These calculated values have been blurred a little, so none is exact

1. α-Al2O3, Hf on Al's site next to N on O's site: approximate HSE06 pair binding energy (Hf_Al(+1) + N_O(+1) → Hf_Al–N_O(+2)) 0.36 eV
2. HfO2 (Pca21), vacancy-assisted Sn on Hf sites (with V_Hf) in the -4 charge state, polar orthorhombic: approximate r2SCAN (remark: The r2SCAN search in the smaller supercell gave a path whose top lies 0.5 eV above this path's highest saddle in that same cell; The r2SCAN search in 96 sites also met a path whose top is at only about 2.2 eV) activation energy for migration (along [0 0 1]) 2.78 eV
3. zinc-blende GaAs (F-43m), O on the As site paired with Se on the As site: approximate HSE06 (remark: the host may rearrange around O_As–Se_As(0); the host may rearrange around O_As(-1)) complex binding energy, O_As(-1) + Se_As(+1) → O_As–Se_As(0) 1.02 eV
4. α-quartz SiO2, Cu_i interstitial: approximate HSE06 (+2/+1) level measured from the valence band maximum 0.84 eV